Estimated by a model fitted to DFT

zinc-blende GaP, nearest-neighbour configuration of one Be atom in place of a host Ga atom and the Na-on-Ga substitution by estimated HSE06 (remark: shallow levels aren't counted) → -2/-3 level, VBM-referenced 1.12 eV
diamond cubic Si, C-on-Si substitution adjacent to an extra Co atom between lattice sites by ML-HSE06 (remark: shallow levels aren't counted) → +1/0 ionization level above the VBM 0.9 eV
4H-SiC, Sn on C's site next to interstitial Ni by ML-predicted HSE06 (remark: shallow levels aren't counted) → ε(+1/0) referenced to the valence band edge 1.25 eV
zircon-type ZrSiO4, single Ga atom replacing Si directly beside La occupying one Zr site by estimated HSE06 (remark: shallow levels aren't counted) → transition level above valence band (-1/-2) 1.18 eV
crystalline InGaZnO4, with Ga and Zn ordered in rows, nearest-neighbour configuration of W substituting for In and F at a site normally held by O by ML-HSE06 (remark: shallow levels aren't counted) → thermodynamic charge transition level (+3/+2) from the valence band 2.33 eV
zinc-blende InP (F-43m), Nb occupying one In site in the first coordination shell of Se occupying one P site by surrogate HSE06 (remark: shallow levels aren't counted) → +2/+1 level, VBM-referenced 0.43 eV
hafnon, HfSiO4, Mn on Hf's site next to Ti on Si's site by ML-estimated HSE06 (remark: shallow levels aren't counted) → ε(+1/0) − E_V 1.17 eV
2H-WSe2, complex of calcium at a tungsten site and a Ga_Se substitution by ML-predicted HSE06 (remark: shallow levels aren't counted) → transition level above valence band (+1/0) 0.24 eV
α-Al2O3, Nb_Al substitutional defect with one Nb atom in place of a host Al atom as its nearest neighbour by estimated HSE06 (remark: shallow levels aren't counted) → transition level above valence band (-1/-2) 7.25 eV
monoclinic ZrO2, In_Zr-Ni_Zr pair by estimated HSE06 (remark: shallow levels aren't counted) → -1/-2 charge-state transition energy above the VBM 1.8 eV
wurtzite AlN (P63mc), P occupying one N site directly beside Mn on the Al sublattice by ML-estimated HSE06 (remark: shallow levels aren't counted) → +1/0 ionization level above the VBM 1.55 eV
α-quartz SiO2, nearest-neighbor pair of an extra, interstitial K atom and interstitial Cr by ML-predicted HSE06 (remark: shallow levels aren't counted) → transition level for 0/-1 relative to the VBM 6.81 eV
monoclinic HfO2, In_Hf-Si_O pair by ML-estimated HSE06 (remark: shallow levels aren't counted) → energy of the +5/+3 transition above the valence band top 2.18 eV
zinc-blende ZnS, C_Zn-Se_S complex by estimated HSE06 (remark: shallow levels aren't counted) → location of ε(0/-2) above the valence band edge 2.84 eV
c-In2O3, complex of calcium on the indium site and selenium in place of one oxygen atom by surrogate HSE06 (remark: shallow levels aren't counted) → transition level for +3/+1 relative to the VBM 1.23 eV
Hf0.5Zr0.5O2 in hafnia's polar orthorhombic form, with Hf and Zr in alternate (001) planes, nearest-neighbour configuration of one Re atom in place of a host Hf atom and a vacancy on the Zr sublattice by ML-estimated HSE06 (remark: shallow levels aren't counted) → thermodynamic charge transition level (-4/-5) from the valence band 5.14 eV